Hf4Mn9Zn3P2 (P21/m) / ML-r²SCAN / elastic constant C12 49 GPa
Nb2Rh2Pd (#12) / ML-r²SCAN / elastic constant C12 193 GPa